Machine-learning estimates, not calculations

Fm-3m LaMg3(111) on Fm-3m Yb(110) / surrogate r2SCAN+rVV10 / work of separation (WoS): 1.5 J/m2
film of ZrAl₃(001) [I4/mmm] on YAg(100) [Pm-3m] / surrogate r2SCAN+rVV10 / work of separation (WoS): 2.7 J/m2
film of PrHg(100) [Pm-3m] on MgIn₂S₄(100) [Fd-3m] / surrogate r2SCAN+rVV10 (remark: this method failed a lab check: work of separation) / work of separation (WoS): 3 J/m2
film of RhSi(110) [P2₁3] on Ru(0001) [P6₃/mmc] / surrogate r2SCAN+rVV10 / work of separation (WoS): 4.1 J/m2
film of BP(110) [F-43m] on PdS(100) [P4₂/m] / surrogate r2SCAN+rVV10 / work of separation (WoS): 1.1 J/m2
film of TiW(111) [Fd-3m] [bcc (111)] on YSi₂(101) [I4₁/amd] / surrogate r2SCAN+rVV10 / work of separation (WoS): 4.4 J/m2
film of CaGa₂As₂(11-20) [R-3m] on BiSe₂(10-1) [C2/m] / surrogate r2SCAN+rVV10 / work of separation (WoS): 1 J/m2
Al(111) on TiSi2(001) (C54 structure) / surrogate r2SCAN+rVV10 (remark: this method has passed no lab check, and failed one on pairs that react) / interfacial cleavage energy: 2.4 J/m2
Pnma BaBr2(101) on P63mc AlN(10-10) / surrogate r2SCAN+rVV10 / work of separation (WoS): 0.9 J/m2
R-3m Bi(01-12) on I41/amd WB(001) / surrogate r2SCAN+rVV10 / work of separation (WoS): 1.6 J/m2
film of TmAu(100) [Pm-3m] on Y₂Ti₂O₇(100) [Fd-3m] / surrogate r2SCAN+rVV10 (remark: this method failed a lab check: work of separation) / work of separation (WoS): 2.1 J/m2
film of SrTiO₃(100) [Pm-3m] on ThCl₄(001) [I4₁/amd] / surrogate r2SCAN+rVV10 / work of separation (WoS): 0.9 J/m2
Ti-ended Ti₃AlC₂(0001)/Fe(110) interface / surrogate r2SCAN+rVV10 (remark: this method has passed no lab check, and failed one on pairs that react) / interfacial cleavage energy: 4.7 J/m2
P21/m HfTe3(001) on Pm-3n V3Ge(110) / surrogate r2SCAN+rVV10 / work of separation (WoS): 2.5 J/m2
R-3m TlSbTe2(0001) on Fd-3m Ge(111) / surrogate r2SCAN+rVV10 / work of separation (WoS): 0.6 J/m2
B-ended ReB₂(0001)/Cr(110) interface / surrogate r2SCAN+rVV10 (remark: this method has passed no lab check, and failed one on pairs that react) / interfacial cleavage energy: 4.4 J/m2
S-ended Ti₂SC(0001)/Zr(0001) interface / surrogate r2SCAN+rVV10 (remark: this method has passed no lab check, and failed one on pairs that react) / interfacial cleavage energy: 3.5 J/m2
film of Ni₃N(0001) [P6₃22] on BaAg₂(011) [Imma] / surrogate r2SCAN+rVV10 / work of separation (WoS): 2.3 J/m2
film of LaAlO₃(100) [Pm-3m] on Si(100) [Fd-3m] / surrogate r2SCAN+rVV10 / work of separation (WoS): 2.4 J/m2
Pm-3m Ti3AlC(100) on Pm-3n Nb3Au(100) / surrogate r2SCAN+rVV10 / work of separation (WoS): 3.9 J/m2
corundum-structured Ga₂O₃(0001)/Ti(0001) interface / surrogate r2SCAN+rVV10 (remark: this method failed a lab check: a work of adhesion's change between two substrates) / interfacial cleavage energy: 3 J/m2
film of FeCo(110) [Pm-3m] on LaH₂(110) [Fm-3m] / surrogate r2SCAN+rVV10 / work of separation (WoS): 2.1 J/m2
NiGe(210)/NiAl(110) interface / surrogate r2SCAN+rVV10 (remark: this method has passed no lab check, and failed one on pairs that react) / interfacial cleavage energy: 2.3 J/m2
film of TiW(111) [Fd-3m] [bcc (111)] on Y₂BiO₂(103) [I4/mmm] / surrogate r2SCAN+rVV10 / work of separation (WoS): 2.1 J/m2